Values estimated by a neural network for materials that may not exist.

When MnFe3Zn4 (space group I4/mmm) is calculated with ML-r2SCAN, the interband part of Im ε(ω) at a photon energy of 0.5 eV is 48.

We ran ML-r2SCAN on La3MnAg2 (space group C2) and found that its interband part of Im ε(ω) at a photon energy of 0.5 eV is 79.